| Compound | Theory | Remark | Separation work [J m⁻²] |
|---|---|---|---|
| RaP(10-11) [P-6m2] with a delafossite PtCoO2(01-12) overlayer | ML-r2SCAN+rVV10 | this method failed a lab check | 1.61 |
| hexagonal MnTe(10-12) with a monoclinic InNbO4(010) overlayer | ML-r2SCAN+rVV10 | this method failed a lab check | 0.84 |
| F-43m ZnS(110) on R-3m Sr2NI(0001) | ML-r2SCAN+rVV10 | this method failed a lab check | 0.22 |
| orthorhombic RbO(011) with a hcp Tl(0001) overlayer | ML-r2SCAN+rVV10 | this method failed a lab check | 0.29 |
| trigonal Sm2O2S(01-11) with a tetragonal Zr2Ni(110) overlayer | ML-r2SCAN+rVV10 | this method failed a lab check | 1.75 |
| hexagonal MoSe2(0001) with a tetragonal ZnSnAs2(100) overlayer | ML-r2SCAN+rVV10 | this method failed a lab check | 0.28 |
| rock-salt TbAs(100) with a cubic KBr(100) overlayer | ML-r2SCAN+rVV10 | this method failed a lab check | 0.44 |
| cubic LaPd3(100) with a hexagonal Zr(0001) overlayer | ML-r2SCAN+rVV10 | this method failed a lab check | 4.45 |
| rhombohedral CaGa2As2(11-20) with a cubic NaCl(100) overlayer | ML-r2SCAN+rVV10 | this method failed a lab check | 0.36 |
| cubic GaAs(100) with a tetragonal CsAuCl3(001) overlayer | ML-r2SCAN+rVV10 | this method failed a lab check | 0.42 |
| cubic CrN(100) with a fcc Pd(111) overlayer | ML-r2SCAN+rVV10 | this method failed a lab check | 2.55 |
| hexagonal GdInO3(11-20) with a cubic PbSe(111) overlayer | ML-r2SCAN+rVV10 | this method failed a lab check | 0.60 |